Estimates from a network trained on simulations for real and hypothetical materials

When amorphous Hf0.6Sc0.4O1.8 on 4H-SiC is calculated with ML-r²SCAN with hybrid band edges (remark: a learned potential made the glass; this method failed a lab check), the CBO (Hf0.6Sc0.4O1.8 relative to 4H-SiC) is 0.77 eV.
We ran ML-r²SCAN with hybrid band edges on the WS2 monolayer/amorphous Be0.9Mg0.1O interface (remark: a learned potential made the glass; this method failed a lab check) and found that its CBO (Be0.9Mg0.1O1 relative to WS2) is 3.49 eV.
When the GaN/amorphous N2Zn2O7 interface is calculated with ML-r²SCAN with hybrid band edges (remark: a learned potential made the glass; this method failed a lab check), the CBO (N2Zn2O7 relative to GaN) is 1.99 eV.
When amorphous Si0.9Er0.1O1.95 on GaN is calculated with ML-r²SCAN with hybrid band edges (remark: a learned potential made the glass; this method failed a lab check; 4f levels left out), the CBO (Si0.9Er0.1O1.95 relative to GaN) is 3.79 eV.
We ran ML-r²SCAN with hybrid band edges on amorphous Zn0.8Ge0.2O0.87N0.22 on GaN (remark: a learned potential made the glass; this method failed a lab check) and found that its CBO (Zn0.8Ge0.2O0.87N0.22 relative to GaN) is -0.28 eV.
When amorphous N2Sr2O7 on Ge is calculated with ML-r²SCAN with hybrid band edges (remark: a learned potential made the glass; this method failed a lab check), the CBO (N2Sr2O7 relative to Ge) is 2.36 eV.
When the 4H-SiC/amorphous Al0.8Si0.2O0.64N0.64 interface is calculated with ML-r²SCAN with hybrid band edges (remark: a learned potential made the glass; this method failed a lab check), the CBO (Al0.8Si0.2O0.64N0.64 relative to 4H-SiC) is 0.82 eV.
When the Si/amorphous Ho0.5B0.5O0.6N0.6 interface is calculated with ML-r²SCAN with hybrid band edges (remark: a learned potential made the glass; this method failed a lab check; 4f levels left out), the CBO (Ho0.5B0.5O0.6N0.6 relative to Si) is 1.65 eV.
We ran ML-r²SCAN with hybrid band edges on the Ga2AsP/amorphous AlBO3 interface (remark: a learned potential made the glass; this method failed a lab check) and found that its CBO (AlBO3 relative to Ga2AsP) is 2.94 eV.
When the GaN/amorphous Ba0.7Nb0.3O1.45 interface is calculated with ML-r²SCAN with hybrid band edges (remark: a learned potential made the glass; this method failed a lab check), the CBO (Ba0.7Nb0.3O1.45 relative to GaN) is 1.47 eV.
We ran ML-r²SCAN with hybrid band edges on amorphous Ga0.9Be0.1O1.05N0.26 on 4H-SiC (remark: a learned potential made the glass; this method failed a lab check) and found that its CBO (Ga0.9Be0.1O1.05N0.26 relative to 4H-SiC) is -1.05 eV.
When the GaN/amorphous Ga0.8Ta0.2O1.7 interface is calculated with ML-r²SCAN with hybrid band edges (remark: a learned potential made the glass; this method failed a lab check), the CBO (Ga0.8Ta0.2O1.7 relative to GaN) is 0.98 eV.
When amorphous Sr0.5Nb0.5O1.07N0.46 on 4H-SiC is calculated with ML-r²SCAN with hybrid band edges (remark: a learned potential made the glass; this method failed a lab check), the CBO (Sr0.5Nb0.5O1.07N0.46 relative to 4H-SiC) is -0.26 eV.
When the GaP/amorphous Be2Ga2S5 interface is calculated with ML-r²SCAN with hybrid band edges (remark: a learned potential made the glass; this method failed a lab check), the CBO (Be2Ga2S5 relative to GaP) is 1.20 eV.
When the GaSb/amorphous Be0.5Si0.5O1.09N0.27 interface is calculated with ML-r²SCAN with hybrid band edges (remark: a learned potential made the glass; this method failed a lab check), the CBO (Be0.5Si0.5O1.09N0.27 relative to GaSb) is 3.49 eV.
When the MoSe2 monolayer/amorphous N2O5 interface is calculated with ML-r²SCAN with hybrid band edges (remark: a learned potential made the glass; this method failed a lab check), the CBO (N2O5 relative to MoSe2) is 1.09 eV.
We ran ML-r²SCAN with hybrid band edges on the InGaAs2/amorphous Ta0.7Si0.3O2.35 interface (remark: a learned potential made the glass; this method failed a lab check) and found that its CBO (Ta0.7Si0.3O2.35 relative to InGaAs2) is 2.22 eV.
We ran ML-r²SCAN with hybrid band edges on amorphous N2O3 on InGaP2 (remark: a learned potential made the glass; this method failed a lab check) and found that its CBO (N2O3 relative to InGaP2) is 2.38 eV.
When the Si/amorphous Be0.5Ga0.5O0.76N0.33 interface is calculated with ML-r²SCAN with hybrid band edges (remark: a learned potential made the glass; this method failed a lab check), the CBO (Be0.5Ga0.5O0.76N0.33 relative to Si) is 0.58 eV.
We ran ML-r²SCAN with hybrid band edges on the 4H-SiC/amorphous Ti0.6Sm0.4O1.8 interface (remark: a learned potential made the glass; this method failed a lab check; 4f levels left out) and found that its CBO (Ti0.6Sm0.4O1.8 relative to 4H-SiC) is -0.26 eV.
When amorphous Ta0.9B0.1O2.4 on 4H-SiC is calculated with ML-r²SCAN with hybrid band edges (remark: a learned potential made the glass; this method failed a lab check), the CBO (Ta0.9B0.1O2.4 relative to 4H-SiC) is 0.37 eV.
We ran ML-r²SCAN with hybrid band edges on amorphous Si0.7Y0.3O1.85 on GaN (remark: a learned potential made the glass; this method failed a lab check) and found that its CBO (Si0.7Y0.3O1.85 relative to GaN) is 3.28 eV.
When the AlGaAs2/amorphous SrO1.29Zr0.14 interface is calculated with ML-r²SCAN with hybrid band edges (remark: a learned potential made the glass; this method failed a lab check), the CBO (Sr1O1.29Zr0.14 relative to AlGaAs2) is 0.70 eV.
We ran ML-r²SCAN with hybrid band edges on amorphous Zr0.6Dy0.4O1.54N0.17 on monolayer WS2 (remark: a learned potential made the glass; this method failed a lab check; 4f levels left out) and found that its CBO (Zr0.6Dy0.4O1.54N0.17 relative to WS2) is 2.29 eV.